# Learned estimates of DFT results for possibly hypothetical materials

Q: What does ML-r²SCAN give for a film of Ga3Ni on a-HfSiO4 (remark: a learned potential made the glass; this method failed a lab check)?
A: The EWF is 4.24 eV.

Q: What does ML-r²SCAN give for Rh3Zn on amorphous Al2O3 with 4.5 O/nm² between them (remark: a learned potential made the glass; this method failed a lab check)?
A: The EWF is 5.61 eV.